All values below are estimates from a machine-learned model of what the named method would give, not calculations or measurements. Some random noise has been added.

For Nb(110)/polar orthorhombic hafnia-structured HfO$_{2}$(210) with boron at a dose of 6.1e14 cm^-2 between film and substrate (remark: this method failed a lab check: a work of adhesion's change between two substrates), surrogate r²SCAN+rVV10 gives the relaxed separation energy per unit area as 1.9 J/m^2.
The work of separation after relaxation that surrogate r²SCAN+rVV10 assigns to the Sr(001)/Zr-terminated ZrB$_{2}$(0001) stack with 3.8 atoms of hydrogen per square nanometre between the layers (remark: this method has passed no lab check, and failed one on pairs that react) is 1.3 J/m^2.
Question: For the interface between Cu(001) and polar orthorhombic hafnia-structured HfO$_{2}$(110) containing phosphorus impurities at 4.1e14 cm⁻² (remark: not checked against measurements), what is the work of separation (relaxed separated slabs minus the joined interface, per unit area, with the impurity on its preferred side) in surrogate r²SCAN? Answer: 0.74 J/m^2.
Modelling C-terminated WC(0001) covered first with 5.7 atoms/nm² of chlorine and then with Pd(001) (remark: not checked against measurements) with surrogate r²SCAN, one finds that the work of adhesion (energy per area to part the interface into relaxed surfaces, leaving the impurity where the energy is lower) is about 1.46 J/m^2.
The surrogate r²SCAN number for the interfacial work of separation (both surfaces relaxed, impurity retained by the one that binds it more strongly) of an interface holding hydrogen at an areal density of 11.8 nm^-2 between Ag(111) and B-terminated HfB$_{2}$(0001) (remark: not checked against measurements) is 0.35 J/m^2.
If you need the relaxed separation work (lower of the values for leaving the impurity on the film or on the substrate) for the AgMg(110)-on-ZnTiO$_{3}$(0001) interface carrying oxygen at an areal density of 11.3 nm^-2 (remark: this method failed a lab check: a work of adhesion's change between two substrates), surrogate r²SCAN+rVV10 gives about 1.13 J/m^2.
With the surrogate r²SCAN+rVV10 functional, the work of separation (relaxed, with the impurity staying on whichever surface gives the lower energy) for Sn(100) on β-gallia-structured Al$_{2}$O$_{3}$(100) with an amount of hydrogen equivalent to 1.20 ML where the two meet (remark: this method failed a lab check: a work of adhesion's change between two substrates) works out to 0.4 J/m^2.
Here the impurity-modified work of separation for Y(0001) in contact with Ta$_{2}$C(01$\bar{1}$1) across an interface containing an amount of boron equivalent to 0.83 ML (remark: this method has passed no lab check, and failed one on pairs that react) is given by surrogate r²SCAN+rVV10 as about 3.95 J/m^2.
[surrogate r²SCAN+rVV10] The relaxed separation energy per unit area for a layer of Sn(100) on a substrate of TiSi(001) with 4.2 atoms/nm² of oxygen sandwiched between them (remark: this method has passed no lab check, and failed one on pairs that react) is 1.14 J/m^2.
Note that the surrogate r²SCAN+rVV10 relaxed film-substrate work of separation for an overlayer of Sc(0001) on TaN-terminated ε-TaN-structured TaN(0001) with 12.9 atoms of chlorine per square nanometre at the buried interface (remark: this method has passed no lab check, and failed one on pairs that react) is 0.6 J/m^2.
Applied to the Ir(111)/baddeleyite-structured HfO$_{2}$(111) interface with carbon at 9.2 atoms per nm² (remark: this method failed a lab check: a work of adhesion's change between two substrates), surrogate r²SCAN+rVV10 gives the interfacial work of separation as 1.3 J/m^2.
When Sb(0001) bonded to TaN-terminated Ta$_{2}$N($\bar{1}$2$\bar{1}$1) with 9.8e14 nitrogen atoms per square centimetre in between (remark: not checked against measurements) is treated with surrogate r²SCAN, the relaxed work of adhesion is 0.3 J/m^2.
